formula  space group  case  method  remark  result
calcium stannate/LaSc0.75Ga0.25O3 heterojunction on a (001) LaAl0.25Sc0.75O3 substrate  -  -  an ML model of a dielectric-dependent hybrid+SOC  this method failed a lab check  valence band lineup (CaSnO3 measured from LaGa0.25Sc0.75O3) -0.79 eV
Yb9FeSn14Ru6Pt12  Pm, No. 6  -  ML-PBEsol+SOC  -  ρ(300 K) 72 micro-ohm cm
monolayer ZrSe2 on Mg(0001)  -  -  ML-r2SCAN+rVV10  -  energy per unit area to separate the interface into unrelaxed slabs 0.76 J/m²
Ga0.875Al0.125N/indium nitride heterojunction on a (0001) Al0.1875Ga0.8125N substrate  -  -  ML-HSE06+SOC  this method failed a lab check  conduction band lineup (InN measured from Al0.125Ga0.875N) -1.51 eV
calcium astatide (CaAt2)  P-3m1, No. 164  -  ML-r²SCAN  -  directionally averaged lattice thermal conductivity κ_l at 300 K for a monoisotopic composition (Peierls–Boltzmann equation, r2SCAN) 1.44 W/mK
ErBiO3  R3c  (01-12) surface  ML-r2SCAN+rVV10  -  γ_surf 0.99 J/m²
In0.125Al0.1875Ga0.6875As/Ga0.1875In0.8125P heterojunction on a (110) AlAs substrate  -  -  ML-HSE06+SOC  this method failed a lab check  valence band lineup (In0.125Al0.1875Ga0.6875As measured from In0.8125Ga0.1875P) 0.27 eV
Cu3Ni4HgPt4S16  F-43m, No. 216  -  ML-HSE  -  estimated energy band gap 0.00 eV
amorphous Si72La14Sr14 oxide  -  -  ML-r²SCAN  a learned potential made the glass  ΔE_f -3.10 eV atom⁻¹
palladium(110)/ML antimony telluride contact  -  -  ML-r2SCAN+rVV10 with HSE06 band edges  this method failed a lab check  n-type barrier height 0.07 eV
AuGeTe  C2/m, No. 12  -  ML-r2SCAN+rVV10  -  estimated energy band gap 0.00 eV
Si2SnGeS8  P-1, No. 2  -  ML-r2SCAN+rVV10, over all directions  -  CBM effective mass 0.78 m0
Pt-Au-Al compound Pt2AuAl  P4/mbm, No. 127  (110) slab  ML-r²SCAN  -  work function Φ 5.00 eV
Ba8Ag9Ge14Sb21As  Pccm, No. 49  -  ML-r²SCAN  -  B_0 48.8 GPa
LaTiI4  R-3m  (0001) surface  ML-r2SCAN+rVV10  -  γ_surf 0.10 J/m²
Pd3Zr/a-SiO2 interface  -  -  ML-r²SCAN  a learned potential made the glass  work per unit area to separate the interface without relaxation 0.74 J/m²
AgZnBSe3  I2_12_12_1, No. 24  fluorine-on-selenium substitution  ML-HSE  further charges may be stable  (-1/0) charge transition level above the VBM 1.53 eV
lead technetium oxide Pb8Tc8O23  Pm, No. 6  -  ML-r²SCAN  -  estimated energy band gap 0.74 eV
ScGaHfO5  C2/m  -  ML-r2SCAN+D4  -  static dielectric constant ε_0 14.9
Sc3BiSe4I4  R-3m  -  ML-r2SCAN+D4  -  estimated energy band gap 1.75 eV
ZnAlOx glass (Zn:Al = 81:19)  -  -  ML-r2SCAN+rVV10  a learned potential made the glass  ρ 4.96 g/cc
LiGa3As2Te2  F-43m  at 300 K  ML-r2SCAN+rVV10  -  lattice thermal conductivity without isotope scattering 14.2 W/mK
amorphous SiO2/HfO2 with an oxide layer of 75% Al and 25% Rb  -  -  ML-r²SCAN  a learned potential made the glass; this method failed a lab check; the HfO2 is largely crystalline  threshold voltage shift -0.569 V
Ta-Si-O-N glass (cation ratio Ta:Si = 54:46, N/(N+O) = 0.11)  -  -  ML-r²SCAN  a learned potential made the glass  ΔE_f -2.69 eV atom⁻¹